Estimated by a model fitted to DFT

Se on O's site next to interstitial vanadium (V, which isn't a vacancy) in monoclinic HfO2 (P21/c) was studied in estimated DFT-HSE06, where its association energy (energy cost of separating the pair) for (Se(O)–vanadium(i))^+2 formed from Se(O)^0 + vanadium(i)^+2 equals 0.37 eV. Within ML-estimated DFT-r2SCAN, diffusion of interstitial Ti in ZrO2 (zirconium dioxide) (P2_1/c) (monoclinic, +1 charge state) is found to have a migration barrier of 2.72 eV. Diffusion of interstitial W in InP (indium phosphide) (+3 charge state) was studied in ML-predicted DFT-r2SCAN, where its migration barrier equals 1.63 eV. The (S(Si) + Ni(i)) complex in Si (silicon) was studied in estimated DFT-HSE06, where its association energy (energy cost of separating the pair) for Fermi level in the middle of the gap equals 0.2 eV. Within ML-DFT-HSE06, the (Hf(Ga) + Va(As)) complex in CuAu-I ordered InGaAs2 (ordered arrangement of the alloy atoms) is found to have an association energy (energy cost of separating the pair) for (Hf(Ga)–Va(As))^+1 formed from Hf(Ga)^+1 + Va(As)^+1 + e⁻ of 0.08 eV. Within estimated DFT-HSE06, Y on Zn's site next to interstitial H in wurtzite ZnO (P63mc) (remark: shallow levels aren't counted) is found to have a (+2/0) thermodynamic transition level above the valence band edge of 2.45 eV. Within surrogate DFT-HSE06, the (Si(Cd) + Cr(i)) complex in CdTe (cadmium telluride) (remark: shallow levels aren't counted) is found to have a (+2/+1) thermodynamic transition level above the valence band edge of 1.33 eV. The (Ca(Be) + W(Be)) complex in wurtzite beryllium oxide was studied in ML-predicted DFT-HSE06, where its association energy (energy cost of separating the pair) for Fermi level at the valence band maximum equals -0.47 eV. B migration by the interstitial mechanism in Si3N4 (P63/m) (β-phase, charge +3) was studied in surrogate DFT-r2SCAN, where its migration barrier equals 0.59 eV. The (Zn(Si) + K(i)) complex in Si2N2O (disilicon dinitride oxide) (Cmc2_1) was studied in ML-DFT-HSE06 (remark: shallow levels aren't counted), where its (0/-1) thermodynamic transition level above the valence band edge equals 1.39 eV. The (F(Ge) + Te(Ge)) complex in Ge (germanium) was studied in surrogate DFT-HSE06, where its association energy (energy cost of separating the pair) for (F(Ge)–Te(Ge))^-1 formed from F(Ge)^-1 + Te(Ge)^+2 + 2 e⁻ equals 2.06 eV. The (Li(Al) + Si(N)) complex in AlN (aluminum nitride) was studied in estimated DFT-HSE06 (remark: shallow levels aren't counted), where its (-2/-3) thermodynamic transition level above the valence band edge equals 4.31 eV. Nb on In's site next to interstitial O in bixbyite In2O3 (Ia-3) was studied in ML-DFT-HSE06 (remark: shallow levels aren't counted), where its (+2/0) thermodynamic transition level above the valence band edge equals 1.63 eV. Within ML-predicted DFT-r2SCAN, diffusion of interstitial Mo in WS2 (tungsten disulfide) (P6_3/mmc) (bulk 2H, +1 charge state) is found to have a migration barrier of 1.2 eV. The (Al(Si) + Sr(Zr)) complex in zircon (ZrSiO4) was studied in surrogate DFT-HSE06, where its association energy (energy cost of separating the pair) for Fermi level at the valence band maximum equals 0.13 eV. The (Mo(Y) + Va(O)) complex in C-type yttria was studied in ML-predicted DFT-HSE06, where its association energy (energy cost of separating the pair) for (Mo(Y)–Va(O))^+3 formed from Mo(Y)^+1 + Va(O)^+2 equals -0.07 eV. The (O(As) + O(i)) complex in GaAs (gallium arsenide) was studied in surrogate DFT-HSE06, where its association energy (energy cost of separating the pair) for (O(As)–O(i))^-1 formed from O(As)^-1 + O(i)^0 equals 0.91 eV. Ru migration by the vacancy mechanism in SiC (P63mc) (4H, on Si's site, paired with a vacancy of Si, charge 0) was studied in ML-DFT-HSE06, where its migration barrier equals 5.36 eV. Within ML-estimated DFT-r2SCAN, vacancy-mediated Cd diffusion on the Co sublattice in Co (cobalt) (P6_3/mmc) (hcp) is found to have a migration barrier of 0.94 eV. Within ML-estimated DFT-HSE06, Fe on Sr's site next to K on Ti's site in tetragonal SrTiO3 (I4/mcm) is found to have an association energy (energy cost of separating the pair) for (Fe(Sr)–K(Ti))^-2 formed from Fe(Sr)^+1 + K(Ti)^-3 of 0.7 eV. The (Mo(Ga) + Zn(Ga)) complex in GaN (gallium nitride) was studied in ML-predicted DFT-HSE06, where its association energy (energy cost of separating the pair) for (Mo(Ga)–Zn(Ga))^-1 formed from Mo(Ga)^0 + Zn(Ga)^-1 equals 0.11 eV. Within ML-DFT-HSE06, the (Pd(C) + Mn(i)) complex in cubic diamond (carbon) is found to have an association energy (energy cost of separating the pair) for Fermi level at the valence band maximum of 1.08 eV. The (La(O) + P(La)) complex in A-lanthana was studied in estimated DFT-HSE06, where its association energy (energy cost of separating the pair) for neutral defects equals 2.75 eV. Within ML-estimated DFT-HSE06, vacancy-mediated Br diffusion on the O sublattice in Al2O3 (aluminum oxide) (R-3c) (corundum, +1 charge state) is found to have a migration barrier of 4.97 eV. Within ML-estimated DFT-HSE06, Li on In's site next to Mn on Zn's site in InGaZnO4 (P2/m) (an ordered alloy) is found to have an association energy (energy cost of separating the pair) for Fermi level at the valence band maximum of 0.23 eV. Within ML-DFT-HSE06, the (B(Ti) + In(Ti)) complex in rutile titanium dioxide (P4_2/mnm) is found to have an association energy (energy cost of separating the pair) for (B(Ti)–In(Ti))^+1 formed from B(Ti)^+1 + In(Ti)^0 of 0.87 eV. Within surrogate DFT-HSE06, the (Br(O) + Sc(Hf)) complex in HfZrO4 (HZO) (Pc) (ordered arrangement of the alloy atoms) is found to have an association energy (energy cost of separating the pair) for Fermi level at the conduction band minimum of 0.25 eV. Within estimated DFT-HSE06, the (Hf(Zn) + S(Te)) complex in ZnTe (zinc telluride) is found to have an association energy (energy cost of separating the pair) for (Hf(Zn)–S(Te))^+2 formed from Hf(Zn)^+2 + S(Te)^0 of 0.11 eV. Within ML-DFT-r2SCAN, diffusion of interstitial Mn in GeO2 (germania) (P4_2/mnm) (rutile, +3 charge state) is found to have a migration barrier of 1.07 eV. The (Al(W) + Nb(W)) complex in 2H-tungsten diselenide (P6_3/mmc) was studied in ML-estimated DFT-HSE06, where its association energy (energy cost of separating the pair) for (Al(W)–Nb(W))^-1 formed from Al(W)^0 + Nb(W)^-1 equals 0.07 eV. Diffusion of interstitial H in SiO2 (silica) (P3_221) (α-quartz, -1 charge state) was studied in estimated DFT-HSE06, where its migration barrier equals 0.72 eV. The (As(Sb) + Mn(Ga)) complex in GaSb (gallium antimonide) was studied in ML-estimated DFT-HSE06, where its association energy (energy cost of separating the pair) for Fermi level at the conduction band minimum equals 0.18 eV.